Rough figures, taken from calculations and perturbed at random

Within approximate DFT-HSE06, C_O-C_O in hafnium oxide (HfO2) [Pca2_1] (remark: a level of C_O–C_O may be missing) is found to have a pairing energy (C_O[-1] + C_O[-1] → (C_O-C_O)[-2], energy released on pairing) of 3.23 eV.